# Surrogate-model predictions for known or invented materials

According to ML-r²SCAN+rVV10 with HSE06 band edges, an oxygen substitutional on sulfur (O_S) in barium hexathiohypodiphosphate (P21/c, #14) (remark: further charges may be stable) has a charge-state transition level (1−/0) referenced to the VBM of 3.80 eV.

At the ML-HSE level, a fluorine substitutional on oxygen (F_O) in tricadmium silicate (P4/nmm, #129) (remark: further charges may be stable) shows a charge-state transition level (1−/0) referenced to the VBM of 2.98 eV.

According to ML-DD-RSH-CAM, a lithium substitutional on zinc (Li_Zn) in BGaO4Zn (Pnma, #62) (remark: further charges may be stable) has a charge-state transition level (1−/0) referenced to the VBM of 2.09 eV.

At the ML-HSE level, a nitrogen substitutional on oxygen (N_O) in silica (Ibam, #72) (remark: further charges may be stable) shows a charge-state transition level (1−/0) referenced to the VBM of 3.62 eV.

According to ML-r²SCAN+rVV10 with HSE06 band edges, a manganese substitutional on aluminum (Mn_Al) in AlSb3Sr3 (Cmce, #64) (remark: further charges may be stable) has a charge-state transition level (1−/0) referenced to the VBM of 0.32 eV.

According to ML-r²SCAN with HSE06 band edges, an indium substitutional on beryllium (In_Be) in beryllium selenide (F-43m, #216) (remark: further charges may be stable) has a charge-state transition level (1−/0) referenced to the VBM of 3.11 eV.

According to ML-HSE, Cr on Hf's site in HfTi3O8 (P-1) (remark: further charges may be stable) has a charge-state transition level (1−/0) referenced to the VBM of 1.56 eV.

At the ML-r²SCAN with HSE06 band edges level, O on N's site in Mg3BN3 (P63/mmc) (remark: further charges may be stable) shows a charge-state transition level (1−/0) referenced to the VBM of 2.72 eV.

According to ML-HSE, interstitial N in Sr4NpN5 (I4) (remark: further charges may be stable) has a charge-state transition level (1−/0) referenced to the VBM of 1.44 eV.

According to ML-r²SCAN with HSE06 band edges, a carbon substitutional on oxygen (C_O) in scheelite-type calcium selenate (remark: further charges may be stable) has a charge-state transition level (1−/0) referenced to the VBM of 4.12 eV.

At the ML-DD-RSH-CAM level, a fluorine monovacancy (V_F) in BYF (C2/m, #12) (remark: further charges may be stable) shows a charge-state transition level (1−/0) referenced to the VBM of 9.34 eV.

According to ML-HSE, a niobium substitutional on zirconium (Nb_Zr) in ordered Hf0.75Zr0.25O2 (P-1, #2) (remark: further charges may be stable) has a charge-state transition level (1−/0) referenced to the VBM of 4.29 eV.

At the ML-r²SCAN with HSE06 band edges level, Al on Hf's site in BaHfF6 (Cmme) (remark: further charges may be stable) shows a charge-state transition level (1−/0) referenced to the VBM of 3.15 eV.

According to ML-DD-RSH-CAM, a silicon substitutional on aluminum (Si_Al) in Al2As3Rb3 (P21/m, #11) (remark: further charges may be stable) has a charge-state transition level (1−/0) referenced to the VBM of 1.98 eV.

At the ML-r²SCAN with HSE06 band edges level, N on O's site in Ba3SiO5 (I4/mcm) (remark: further charges may be stable) shows a charge-state transition level (1−/0) referenced to the VBM of 1.51 eV.

At the ML-HSE level, O on S's site in GeS2 (P21/c) (remark: further charges may be stable) shows a charge-state transition level (1−/0) referenced to the VBM of 3.31 eV.

At the ML-r²SCAN with HSE06 band edges level, Zn on Ge's site in Zn2GeSiP4 (I-4) (remark: further charges may be stable) shows a charge-state transition level (1−/0) referenced to the VBM of 0.14 eV.

At the ML-r²SCAN with HSE06 band edges level, a europium substitutional on iron (Eu_Fe) in BBiFe2O6 (R-3c, #167) (remark: further charges may be stable) shows a charge-state transition level (1−/0) referenced to the VBM of 2.22 eV.

According to ML-HSE, a hydrogen monovacancy (V_H) in H14N2O4Si7 (P-1, #2) (remark: further charges may be stable) has a charge-state transition level (1−/0) referenced to the VBM of 4.52 eV.

According to ML-DD-RSH-CAM, an oxygen monovacancy (v_O) in vanadyl arsenate (Pnma, #62) (remark: further charges may be stable) has a charge-state transition level (1−/0) referenced to the VBM of 4.00 eV.

According to ML-HSE, Cu vacancy in LaCuZr2N4 (Cmcm) (remark: further charges may be stable) has a charge-state transition level (1−/0) referenced to the VBM of 0.03 eV.

At the ML-DD-RSH-CAM level, a carbon substitutional on arsenic (C_As) in AsGaSZn (R3m, #160) (remark: further charges may be stable) shows a charge-state transition level (1−/0) referenced to the VBM of 0.03 eV.

According to ML-r²SCAN with HSE06 band edges, a manganese substitutional on phosphorus (Mn_P) in BBe2N4P (Pmn21, #31) (remark: further charges may be stable) has a charge-state transition level (1−/0) referenced to the VBM of 1.91 eV.

According to ML-DD-RSH-CAM, an antimony monovacancy (V_Sb) in half-Heusler RuSbTa (remark: further charges may be stable) has a charge-state transition level (1−/0) referenced to the VBM of 0.79 eV.

At the ML-r²SCAN+rVV10 with HSE06 band edges level, a fluorine substitutional on oxygen (F_O) in palladium nitrate (P21/c, #14) (remark: further charges may be stable) shows a charge-state transition level (1−/0) referenced to the VBM of 2.08 eV.

According to ML-r²SCAN with HSE06 band edges, an oxygen monovacancy (V_O) in As4O9Y2 (P-1, #2) (remark: further charges may be stable) has a charge-state transition level (1−/0) referenced to the VBM of 3.58 eV.

According to ML-DD-RSH-CAM, Er on Sn's site in Ca4SnAs4 (P212121) (remark: further charges may be stable; 4f levels left out) has a charge-state transition level (1−/0) referenced to the VBM of 0.07 eV.

According to ML-HSE, a zinc substitutional on magnesium (Zn_Mg) in beta-magnesium sulfate (remark: further charges may be stable) has a charge-state transition level (1−/0) referenced to the VBM of 6.51 eV.

According to ML-DD-RSH-CAM, a sulfur monovacancy (V_S) in AlMgS4Zn2 (I-42m, #121) (remark: further charges may be stable) has a charge-state transition level (1−/0) referenced to the VBM of 2.41 eV.

According to ML-r²SCAN with HSE06 band edges, a chlorine monovacancy (V_Cl) in Cl4Mo3 (P42/mbc, #135) (remark: further charges may be stable) has a charge-state transition level (1−/0) referenced to the VBM of 1.73 eV.

At the ML-r²SCAN with HSE06 band edges level, a silicon substitutional on boron (Si_B) in AlB6O18ScSr6 (R-3, #148) (remark: further charges may be stable) shows a charge-state transition level (1−/0) referenced to the VBM of 5.06 eV.

According to ML-r²SCAN with HSE06 band edges, a sulfur-on-scandium antisite defect (S_Sc) in GaS4ScZn (I-4, #82) (remark: further charges may be stable) has a charge-state transition level (1−/0) referenced to the VBM of 1.52 eV.